Machine-learning estimates, not calculations

formula & functional & remark & work of separation [J m⁻²] \\
\hline
hexagonal rhenium (10-10)/hexagonal beryllium oxide (0001)B & estimated r2SCAN+rVV10 & this method failed a lab check: work of separation & 2.07 \\
palladium (001) coating on Nb-terminated Nb2AlC (0001) (211 MAX type) & estimated r2SCAN+rVV10 & this method has passed no lab check, and failed one on pairs that react & 5.7 \\
I-42d ZnSiAs2(110) on R-3m RbDyO2(10-14) & estimated r2SCAN+rVV10 & - & 0.77 \\
cubic iron (100)/tetragonal Ba3TiS5 (001) & estimated r2SCAN+rVV10 & this method failed a lab check: work of separation & 0.64 \\
face-centered cubic aluminum (100)/cubic barium oxide (100) & estimated r2SCAN+rVV10 & this method failed a lab check: work of separation & 1.01 \\
hexagonal molybdenum mononitride (11-20)/trigonal titanium disulfide (0001) & estimated r2SCAN+rVV10 & this method failed a lab check: work of separation & 1.56 \\
cubic yttrium antimonide (100)/face-centered cubic gold (100) & estimated r2SCAN+rVV10 & - & 1.74 \\
I4/mmm Ba4Sb2O(101) on Pmc21 AlGaN2(110) [wurtzite (10-10)] & estimated r2SCAN+rVV10 & - & 1.41 \\
hexagonal close-packed osmium (10-10)/tetragonal cobalt distannide (100) & estimated r2SCAN+rVV10 & - & 3.04 \\
vanadium (110) coating on hafnium disilicide (101) (C49 type) & estimated r2SCAN+rVV10 & this method has passed no lab check, and failed one on pairs that react & 3.94 \\
hexagonal molybdenum ditelluride (0001)/hexagonal BaAgSb (10-10) & estimated r2SCAN+rVV10 & - & 0.51 \\
Fm-3m Ag(111) on R-3 CaPdF6(11-20) & estimated r2SCAN+rVV10 & this method failed a lab check: work of separation & 1.21 \\
copper (001) coating on YLF (112) (scheelite type) & estimated r2SCAN+rVV10 & this method failed a lab check: a work of adhesion's change between two substrates & 0.47 \\
cubic germanium (100)/orthorhombic LaOS (201) & estimated r2SCAN+rVV10 & - & 1.64 \\
Cmcm LaRh(010) on Immm V3B4(110) & estimated r2SCAN+rVV10 & - & 2.93 \\
orthorhombic zinc silicon nitride (010)/orthorhombic Ca3VN3 (100) & estimated r2SCAN+rVV10 & - & 1.75 \\
hexagonal ruthenium (0001)/orthorhombic Li2PdO2 (001) & estimated r2SCAN+rVV10 & this method failed a lab check: work of separation & 1.27 \\
Pbcn Mo2C(010) on I4/mcm Nb5Si3(110) & estimated r2SCAN+rVV10 & - & 5.42 \\
hexagonal ruthenium (0001)/cubic zinc sulfide (110) & estimated r2SCAN+rVV10 & this method failed a lab check: work of separation & 1.86 \\
cubic LuMg (110)/rhombohedral lanthanum aluminate (10-14) & estimated r2SCAN+rVV10 & this method failed a lab check: work of separation & 2.51 \\
ruthenium aluminide (110) coating on Ta-terminated Ta2AlC (0001) (211 MAX type) & estimated r2SCAN+rVV10 & this method has passed no lab check, and failed one on pairs that react & 5.25 \\
tetragonal Ba2Nb5O9 (001)/P-AuBr (001) & estimated r2SCAN+rVV10 & this method failed a lab check: work of separation & 0.96 \\
TiAl(101) on Ta2O5(111) (B-type pentoxide structure) & estimated r2SCAN+rVV10 & this method failed a lab check: a work of adhesion's change between two substrates & 1.82 \\
cubic SrTl (111)/hexagonal Pt2Ge (11-21) & estimated r2SCAN+rVV10 & - & 2.15 \\
tetragonal titanium hydride (101)/CsCl-type ErMg (111) & estimated r2SCAN+rVV10 & - & 2.13 \\
orthorhombic dimolybdenum carbide (101)/fcc copper (110) & estimated r2SCAN+rVV10 & - & 3.94 \\
scandium (0001) coating on zirconia (210) (polar orthorhombic hafnia structure) & estimated r2SCAN+rVV10 & this method failed a lab check: a work of adhesion's change between two substrates & 2.19 \\
F-43m BP(110) on P42/mnm MgTa2O6(100) & estimated r2SCAN+rVV10 & - & 2.72 \\
hexagonal Ru7B3 (0001)/face-centered cubic aluminum (111) & estimated r2SCAN+rVV10 & - & 4.97 \\
Fm-3m Al(110) on Pm-3m FeNi3(110) & estimated r2SCAN+rVV10 & - & 4.42 \\
palladium (001) coating on N-terminated ditantalum nitride (11−21) (ε-Fe2N type) & estimated r2SCAN+rVV10 & this method has passed no lab check, and failed one on pairs that react & 3.05 \\
hexagonal ZrNi3 (10-10)/tetragonal copper indium sulfide (101) & estimated r2SCAN+rVV10 & this method failed a lab check: work of separation & 2.42 \\